# Properties predicted by machine learning for known or invented materials (not calculations)

With ML-r2SCAN meta-GGA, we obtain for AlLa on amorphous Al2O3 (remark: a learned potential made the glass; this method failed a lab check) an effective work function of 3.4 eV.

With ML-r2SCAN meta-GGA, we obtain for amorphous Al2O3 with a Ti3Pd overlayer (remark: a learned potential made the glass; this method failed a lab check) an effective work function of 3.8 eV.

With ML-r2SCAN meta-GGA, we obtain for amorphous ZrO2 with a largely disordered BaCr overlayer (remark: a learned potential made the glass; this method failed a lab check) an effective work function of 3.5 eV.

Calculations on amorphous ZrO2 with a largely disordered MoTl overlayer with ML-r2SCAN meta-GGA (remark: a learned potential made the glass; this method failed a lab check) yield an effective work function of 4.0 eV.

Calculations on Ni3Tl on amorphous SiO2 with ML-r2SCAN meta-GGA (remark: a learned potential made the glass; this method failed a lab check) yield an effective work function of 4.0 eV.

Calculations on Zr3Pt on amorphous ZrO2 with 7 O/nm² between them with ML-r2SCAN meta-GGA (remark: a learned potential made the glass; this method failed a lab check) yield an effective work function of 3.6 eV.

Calculations on amorphous Al2O3 with a Mo3Ti overlayer, with 7 O/nm² at the interface with ML-r2SCAN meta-GGA (remark: a learned potential made the glass; this method failed a lab check) yield an effective work function of 4.6 eV.

Calculations on NiGa on amorphous HfO2 with ML-r2SCAN meta-GGA (remark: a learned potential made the glass; this method failed a lab check) yield an effective work function of 4.0 eV.

With ML-r2SCAN meta-GGA, we obtain for amorphous HfSiO4 with an Au3Nb overlayer (remark: a learned potential made the glass; this method failed a lab check) an effective work function of 4.7 eV.

Calculations on amorphous ZrO2 with a HfAg overlayer with ML-r2SCAN meta-GGA (remark: a learned potential made the glass; this method failed a lab check) yield an effective work function of 3.7 eV.

Calculations on amorphous Al2O3 with a La3Ca overlayer with ML-r2SCAN meta-GGA (remark: a learned potential made the glass; this method failed a lab check) yield an effective work function of 3.3 eV.

Calculations on amorphous Al2O3 with a W3La overlayer with ML-r2SCAN meta-GGA (remark: a learned potential made the glass; this method failed a lab check) yield an effective work function of 3.4 eV.

Calculations on amorphous HfO2 with a crystalline PtTc overlayer, with 4.5 O/nm² at the interface with ML-r2SCAN meta-GGA (remark: a learned potential made the glass; this method failed a lab check) yield an effective work function of 5.3 eV.

Calculations on amorphous HfO2 with a Pt3Ba overlayer with ML-r2SCAN meta-GGA (remark: a learned potential made the glass; this method failed a lab check) yield an effective work function of 3.8 eV.

With ML-r2SCAN meta-GGA, we obtain for amorphous Al2O3 with a largely disordered Sc overlayer, with 7 O/nm² at the interface (remark: a learned potential made the glass; this method failed a lab check) an effective work function of 3.1 eV.

With ML-r2SCAN meta-GGA, we obtain for amorphous HfO2 with a crystalline HfN overlayer (remark: a learned potential made the glass; this method failed a lab check) an effective work function of 3.5 eV.